Estimated by a model fitted to DFT

{"formula": "P6_3/mmc Cd(0001)/I4/m Zr5Te4(110)", "xc": "estimated r2SCAN+rVV10", "work of separation [J m⁻²]": 0.9}
{"formula": "Fm-3m Au(110)/P2_13 CoSi(110)", "xc": "estimated r2SCAN+rVV10", "work of separation [J m⁻²]": 2.58}